Estimates, from a fitted model

Columns: ML-estimated volume per atom [Å³]; ML-estimated melting point [K]
ZnSrSi2Ge2O10: 13.01 1600
Ba2MgAs2PtO9: 15.02 1500
Hg3CdC6S6P6Cl2 (R3c, no. 161): 22.0 660
Na2H5C6SBrO5: 12.45 550
Ta2Cs3PS11: 28.5 1000
Cs2TeBr0.2Cl5.8: 31.9 920
ZnLi2SiTe4: 28.3 980
CeBrO: 21.3 1800
AgSiF5: 13.19 560
Ta3Cu6Si5: 13.46 1600
Rb3ClO: 30.5 850
Mo3H15S4N3O3: 11.74 630
In5KS8: 23.4 1200
EuV2ClO9: 14.54 950
BiCu3As2NO8: 13.47 1000
RhAlEr: 18.56 1700